Surrogate-model predictions

Formula & Space group & System & Functional & Migration barrier [eV] \\
\hline
β-Ga$_2$O$_3$ & C2/m & interstitial silicon diffusion, neutral & surrogate DFT (r2SCAN) & 0.64 \\
bulk 2H-Se$_2$W & P6$_3$/mmc & interstitial hydrogen diffusion, -1 charge state & estimated hybrid DFT (HSE06) & 0.93 \\
zincblende AsB & F$\bar{4}$3m & interstitial chromium diffusion, neutral & ML-estimated DFT (r2SCAN) & 2.29 \\
TaC & Fm-3m & Re migration by the vacancy mechanism, rock-salt, on C's site, paired with a vacancy of C & estimated DFT (r2SCAN) & 3.98 \\
AlN & P63mc & vanadium migration by the interstitial mechanism, wurtzite, charge 0 & ML-predicted hybrid DFT (HSE06) & 1.9 \\
4H-CSi & P6$_3$mc & diffusion of silicon-site molybdenum via silicon vacancies, -1 charge state & surrogate DFT (r2SCAN) & 3.89 \\
fcc Ag & Fm$\bar{3}$m & diffusion of silver-site platinum via silver vacancies & estimated DFT (r2SCAN) & 0.88 \\
diamond-cubic Si & Fd$\bar{3}$m & interstitial boron diffusion, neutral & ML-DFT (r2SCAN) & 0.71 \\
tetragonal O$_2$Zr & P4$_2$/nmc & interstitial silver diffusion, +1 charge state & ML-estimated DFT (r2SCAN) & 1.55 \\
polar orthorhombic HfO$_2$ & Pca2$_1$ & diffusion of hafnium-site iron via hafnium vacancies, -5 charge state & ML-DFT (r2SCAN) & 2.41 \\
Y3Al5O12 & Ia-3d & Sb migration by the interstitial mechanism, garnet, charge +5 & ML-predicted DFT (r2SCAN) & 2.09 \\
zincblende AlAs & F$\bar{4}$3m & interstitial sulfur diffusion, +2 charge state & ML-predicted DFT (r2SCAN) & 1.37 \\
zircon-type HfO$_4$Si & I4$_1$/amd & interstitial iodine diffusion, +1 charge state & ML-DFT (r2SCAN) & 0.29 \\
anatase O$_2$Ti & I4$_1$/amd & interstitial cobalt diffusion, +2 charge state & ML-predicted DFT (r2SCAN) & 0.79 \\
diamond-cubic C & Fd$\bar{3}$m & diffusion of carbon-site lanthanum via carbon vacancies, neutral & ML-predicted DFT (r2SCAN) & 9.7 \\
In2O3 & Ia-3 & N migration by the interstitial mechanism, bixbyite, charge -1 & surrogate hybrid DFT (HSE06) & 1.83 \\
cuprite Cu$_2$O & Pn$\bar{3}$m & interstitial indium diffusion, +3 charge state & estimated DFT (r2SCAN) & 0.59 \\
wurtzite BeO & P6$_3$mc & diffusion of beryllium-site iron via beryllium vacancies, neutral & ML-predicted DFT (r2SCAN) & 2.4 \\
zincblende CdTe & F$\bar{4}$3m & interstitial tungsten diffusion, +6 charge state & ML-predicted DFT (r2SCAN) & 1.77 \\
GaSb & F-43m & Zr migration by the vacancy mechanism, zinc-blende, on Ga's site, paired with a vacancy of Ga, charge -2 & surrogate DFT (r2SCAN) & 1.87 \\
ordered ferroelectric Hf$_{0.5}$Zr$_{0.5}$O$_2$ & Pc & interstitial iodine diffusion, +3 charge state & surrogate DFT (r2SCAN) & 1.6 \\
ZnS & F-43m & As migration by the vacancy mechanism, zinc-blende, on S's site, paired with a vacancy of S, charge 0 & surrogate hybrid DFT (HSE06) & 2.35 \\
tetragonal O$_3$SrTi & I4/mcm & interstitial tantalum diffusion, +2 charge state & surrogate DFT (r2SCAN) & 2.04 \\
ordered zincblende Si$_{0.5}$Ge$_{0.5}$ & F$\bar{4}$3m & interstitial iron diffusion, +2 charge state & estimated DFT (r2SCAN) & 0.7 \\
rocksalt NTi & Fm$\bar{3}$m & diffusion of nitrogen-site lutetium via nitrogen vacancies & ML-predicted DFT (r2SCAN) & 3.75 \\
zincblende TeZn & F$\bar{4}$3m & interstitial cobalt diffusion, +1 charge state & ML-DFT (r2SCAN) & 0.43 \\
α-quartz O$_2$Si & P3$_2$21 & interstitial hydrogen diffusion, +1 charge state & ML-predicted hybrid DFT (HSE06) & 0.47 \\